Estimated by a model fitted to DFT

- cubic C(111)/orthorhombic CsO(011) junction: ML-predicted r2SCAN+rVV10 W_sep 0.56 J/m^2